Estimated by a model fitted to DFT

Q: What does surrogate HSE06 give for a Ti atom occupying a Zr lattice site neighboring a Zn atom occupying a Zr lattice site (TiZr–ZnZr) in monoclinic ZrO2 in P21/c?
A: The pair binding energy (Ti_Zr (q = +1) + Zn_Zr (q = +1) → (Ti_Zr-Zn_Zr) (q = +2), positive means attraction) is 0.2 eV.

Q: What does ML-HSE06 give for a C atom occupying a Si lattice site neighboring a Na atom occupying a Si lattice site (CSi–NaSi) in zircon-type ZrSiO4 (remark: shallow levels aren't counted)?
A: The transition level ε(+/0) measured down from the CBM is 5.24 eV.

Task: estimate the surrogate r2SCAN result for migration of the C interstitial in bixbyite Sc2O3 (2+ charge state).
Answer: migration barrier 1.56 eV

Task: estimate the ML-HSE06 result for a C atom occupying a B lattice site neighboring a Si atom occupying a B lattice site (CB–SiB) in hexagonal BN.
Answer: pair binding energy (C_B (q = 0) + Si_B (q = 0) → (C_B-Si_B) (q = 0), positive means attraction) 0.94 eV

Task: estimate the ML-predicted HSE06 result for a Zn vacancy defect neighboring an interstitial Co atom (Vac_Zn–Co_i) in wurtzite ZnO in P63mc (remark: shallow levels aren't counted).
Answer: transition level ε(+/0) measured from the VBM 1.17 eV

Q: What does estimated HSE06 give for a Ga atom occupying an O lattice site neighboring a P atom occupying a Si lattice site (GaO–PSi) in α-quartz SiO2?
A: The pair binding energy (Ga_O (q = +1) + P_Si (q = +1) → (Ga_O-P_Si) (q = +2), positive means attraction) is 0.08 eV.

Q: What does surrogate HSE06 give for Br on O's site next to K on Zr's site in HfZrO4 in Pc (an ordered alloy) (remark: shallow levels aren't counted)?
A: The transition level ε(2−/4−) measured from the VBM is 5.29 eV.

Q: What does estimated HSE06 give for an As atom occupying an Al lattice site neighboring a Hf atom occupying an Al lattice site (AsAl–HfAl) in w-AlN?
A: The pair binding energy (As_Al (q = +2) + Hf_Al (q = +1) → (As_Al-Hf_Al) (q = +3), positive means attraction) is -1 eV.

Q: What does ML-estimated HSE06 give for P on As's site next to Y on In's site in CuAu-I ordered InGaAs2 in P-4m2 (an ordered alloy)?
A: The pair binding energy (neutral defects, positive means attraction) is 0.08 eV.

Q: What does ML-HSE06 give for Be on Si's site next to F on Ge's site in zinc-blende SiGe in F-43m (an ordered alloy)?
A: The pair binding energy (E_F at midgap, positive means attraction) is 2.07 eV.

Q: What does ML-HSE06 give for an interstitial K atom neighboring an interstitial Ni atom (K_i–Ni_i) in tetragonal GeO2 (remark: shallow levels aren't counted)?
A: The transition level ε(2+/+) measured from the VBM is 2.63 eV.

Q: What does ML-estimated HSE06 give for a Ta atom occupying a Hf lattice site neighboring a W atom occupying a Hf lattice site (TaHf–WHf) in monoclinic HfO2 in P21/c (remark: shallow levels aren't counted)?
A: The transition level ε(2−/3−) measured from the VBM is 5.52 eV.